Estimated by a model fitted to DFT

Formula	Space group	System	Method	Result
baddeleyite-type hafnium dioxide	-	defect pair of a Na-on-Hf substitution and a S-on-O substitution	ML-HSE06	association energy ((Na_Hf–S_O)^+5 formed from Na_Hf^-1 + S_O^+6, > 0 is attractive) 5.03 eV
GaN (gallium(III) nitride)	-	defect pair of a Sr-on-Ga substitution and a W-on-Ga substitution	surrogate HSE06	association energy ((Sr_Ga–W_Ga)^+1 formed from Sr_Ga^-1 + W_Ga^+2, > 0 is attractive) 1.14 eV
monoclinic zirconium oxide	-	defect pair of a Mg-on-Zr substitution and the Co interstitial	ML-predicted HSE06	association energy (EF at the CBM, > 0 is attractive) 0.3 eV
wurtzite AlN	P63mc	Ag on Al's site next to W on Al's site	ML-HSE06	association energy ((Ag_Al–W_Al)^-1 formed from Ag_Al^-2 + W_Al^+1, > 0 is attractive) 1.25 eV